Compound  Symmetry  Case  Functional  Remark  Result
C$_5$H$_3$NO$_3$S  Pna2$_1$, no. 33  (110) facet, from the bulk band edges  ML-r²SCAN  -  ionization potential (IP) 6.46 eV
BPS4  I222  -  ML-r²SCAN+rVV10  without LO-TO splitting  highest optical phonon frequency at Γ 725 cm⁻¹
nitrogen in aluminum at 800 K  -  -  ML-r²SCAN  -  segregation free energy at grain boundaries (ΔF$_{seg}$) -0.32 eV
Sr2MnO4  I41/acd  (110) surface  ML-r²SCAN+U  -  E$_{surf}$ 1.11 J/m²
AgP$_{15}$  P$\bar{1}$, no. 2  oxygen at the phosphorus position ($\mathrm{O_{P}}$)  ML-r²SCAN+rVV10 with HSE06 band edges  further charges may be stable  (0/-1) acceptor level above the valence band 1.08 eV
CdBaP$_4$O$_{12}$  P$\bar{1}$, no. 2  hydrogen at an interstitial site ($\mathrm{H_{i}}$)  ML-HSE  further charges may be stable  (+1/0) donor level above the valence band 4.50 eV
P-3m1 BaMg2As2(0001) on Cmc21 Si2N2O(010)  -  -  ML-r²SCAN+rVV10 with HSE06 band edges  -  barrier height for holes going from BaMg$_2$As$_2$ to Si$_2$N$_2$O 2.08 eV
MgCaSrSbP  Cmc2$_1$, no. 36  palladium at the calcium position ($\mathrm{Pd_{Ca}}$)  ML-r²SCAN with HSE06 band edges  further charges may be stable  (0/-1) acceptor level above the valence band 0.48 eV
WAlAuO$_6$  Pmma, no. 51  -  ML-r²SCAN  -  shear modulus 69 GPa
I4/mcm CuAl2(110) on Fm-3m K2O(111)  -  -  ML-r²SCAN+rVV10 with HSE06 band edges  this method failed a lab check  electron Schottky barrier 2.51 eV
SnTiBaO$_5$  C2/c, no. 15  -  ML-HSE  -  optical dielectric constant 3.93
NiFe$_5$Ta$_6$  Immm, no. 71  (001) facet  ML-RPBE  -  N adsorption energy (RPBE) -2.19 eV
ScAgP$_2$S$_6$  P$\bar{3}$1c, no. 163  nitrogen at the sulfur position ($\mathrm{N_{S}}$), at the allowed chemical potentials that minimize its formation energy  ML-r²SCAN+rVV10 with HSE06 band edges  further charges may be stable  E$_{form}$ (E$_F$ at midgap) 1.41 eV
Ni$_2$MgLa  P4/mmm, no. 123  -  ML-r²SCAN  -  ΔE$_f$ -0.10 eV/atom
MgOGe$_2$  P4/mmm, no. 123  -  ML-r²SCAN  -  plasma energy 7.20 eV
GaPa$_3$Hf$_6$N$_4$  Im$\bar{3}$m, no. 229  -  ML-r²SCAN  without LO-TO splitting  highest optical phonon frequency at Γ 532 cm⁻¹
HgCd2Te3  P3m1  interstitial Hg  ML-HSE  further charges may be stable  (+1/0) donor level above the valence band 0.79 eV
C$_8$H$_7$N$_3$O$_2$  P$\bar{1}$, no. 2  -  ML-r²SCAN+rVV10  -  shear modulus 6.0 GPa
amorphous Te-Se-As (24 at.% Se and 14 at.% As, balance Te)  -  -  ML-r²SCAN with HSE06's shift  a learned potential made the glass; this method failed a lab check  predicted Tauc gap 0.66 eV
film of InN(11$\bar{2}$0) on Bi$_2$Se$_3$(0001)  -  -  ML-r²SCAN+rVV10 with HSE06 band edges  -  barrier height for holes going from InN to Bi$_2$Se$_3$ 0.09 eV
AlZn$_4$Pd$_4$  P1, no. 1  -  ML-r²SCAN  -  ΔE$_f$ -0.56 eV/atom
SrHf4N6  C2/m  -  ML-HSE  -  predicted bandgap 2.12 eV
NbTiO$_3$N  C2/m, no. 12  -  ML-HSE  -  optical dielectric constant 5.95
scheelite VSmO$_4$  -  -  ML-r²SCAN  -  ΔE$_f$ -3.28 eV/atom